Calculated results with some random noise added

## 4H-SiC (P63mc), Ga on Si's site next to a vacancy of C
approximate HSE06 results
transition level above valence band (0/-1): 2.86 eV

## alpha-aluminum(III) oxide, defect pair of Zr on the Al site and C on the O site
approximate HSE06 results
transition level below conduction band (+1/0): 4.81 eV